Machine-learning estimates, not calculations

At the estimated r²SCAN+rVV10 level, PbFCl-type LaSF(001) on cubic BaSnO₃(110) shows a separation work of 1.07 J/m².